Estimates, from a fitted model

For each compound: ML-estimated band gap energy [electronvolts]; ML-estimated melting point [kelvin]; ML-estimated Debye temperature [K]
PrB(NbO4)2 is 3.96, 1691, 440
Hf0.16Ti0.84Se2 is 0.08, 1391, 230
Ga0.68In0.32As0.21Sb0.79 is 0.49, 932, 250
Al0.96Ga0.04P is 2.50, 2204, 520
RbCu3Sn2O6 is 2.06, 1392, 320
C18H42Sb2Cl9N3 is 3.70, 367, 230
MgBiAsO5 (space group P-1) is 3.67, 1304, 350
Gd2IO5 is 3.85, 1986, 320
K0.5Rb0.5Sb5S8 is 1.70, 807, 190
Al4P2O11 is 8.74, 1697, 720
Gd6Ti6W2Se6O21 is 1.34, 1675, 340
CuFeCr4Se8 is 0.52, 1312, 270
CsB3Sb2S10 (space group I41/a) is 2.58, 786, 200
Cd2InAgS4 is 1.87, 1335, 210
Hg0.7Sn0.3Se is 1.03, 802, 140
NaAsTa2O10 is 4.05, 1305, 340
CoS3Sn (space group Pnma, no. 62) is 0.99, 1117, 290
Cs6CdSe4 is 2.72, 985, 110
P2S6.72Se0.28 is 2.50, 500, 200
TlP2I3O13 is 3.83, 742, 250
Ba0.1Sr0.9TiO3 is 3.28, 2161, 500
H9K2Mn is 3.54, 597, 350
Cu0.544Li0.136Ag0.3InTe2 (space group I-42d, no. 122) is 0.92, 987, 180
Sr2.8Pt0.2O4 is 2.25, 1908, 380